Approximate values from a learned model for known or invented materials

compound	space group	case	method	frequency at 90% cumulative lattice thermal conductivity [cm^-1]
Ba2YCu5S6	C2/m	at 300 K	ML-r2SCAN	95
monoclinic LaO4W	C2/c	for T = 300 K	ML-r2SCAN+U	290
cubic AsCs3Se3	P213	for T = 300 K	ML-r2SCAN	50.4
triclinic BaF2Se7Si2Y2	P-1	for T = 300 K	ML-r2SCAN	125